Every entry in this file is a machine-learned estimate of what the listed functional would return, not a calculated or measured result. Some random noise has been added.

The table lists the ML-r²SCAN segregation energy (dopant energy at the best interface site minus that inside the semiconductor) for the O_i defect at the interface of Si(001) with an overlayer of Er5Si3 (remark: an idealized interface) as -1.78 eV.
[ML-r²SCAN] The segregation energy (dopant energy at the best interface site minus that inside the semiconductor) for B occupying one Si site at the interface between amorphous Zn0.7Zr0.3O1.3 and Si(001) (remark: an idealized interface; a learned potential made the glass) is -0.4 eV.
ML-r²SCAN | P substituting for Ge placed at the NbSi2-on-Ge(110) interface (remark: an idealized interface) | best-site segregation energy (interface minus semiconductor interior) | -1.7 eV
With the ML-r²SCAN functional, the interface segregation energy for the Mo interstitial at the interface that Si(001) forms with Sn (white tin) (remark: an idealized interface) works out to about -1.0 eV.
The interface segregation energy obtained with ML-r²SCAN for Sb substituting for Si where amorphous Y0.8Sr0.2O1.4 meets Si(001) (remark: an idealized interface; a learned potential made the glass) is -0.39 eV.
The value we adopt for the ML-r²SCAN minimum segregation energy (interface minus semiconductor interior, at the most favourable site) of S at a site normally held by Ge at the interface that Ge(001) forms with ZrGe (remark: an idealized interface) is -3.5 eV.
We consider the Ni_i defect at the interface of amorphous Al2O3 on Si(001) (remark: an idealized interface; a learned potential made the glass), for which the ML-r²SCAN bulk-to-interface segregation energy is about -0.4 eV.
Here the segregation energy (energy change on moving the dopant from inside the semiconductor to its most stable interface site) for an interstitial C atom at the boundary between Si(001) and a film of LaC2 (relaxed from COD 4124622) (remark: an idealized interface) is given by ML-r²SCAN as -4.0 eV.
Next is one Cl atom in an interstitial position at the junction of TiCu2Al and Si(110) (remark: an idealized interface), where ML-r²SCAN puts the dopant segregation energy (positive if the dopant prefers the semiconductor interior to every interface site) at -2.27 eV.
ML-r²SCAN predicts the dopant segregation energy for the F interstitial located at the SiGe(001)/Nb (bcc) boundary (remark: an idealized interface) to be about -1.16 eV.
